Surrogate-model predictions

Formula & Case & Theory & Result \\
\hline
anatase TiO2 & Ag on Ti's site next to interstitial Fe & estimated HSE06 & binding energy (positive if they attract) (Ag_Ti(-3) + Fe_i(+3) → Ag_Ti–Fe_i(0)) 1.43 eV \\
Al2O3 & Te(O) diffusing via V(O) carrying total charge +2, corundum & ML-estimated r2SCAN & activation energy for migration 3.38 eV \\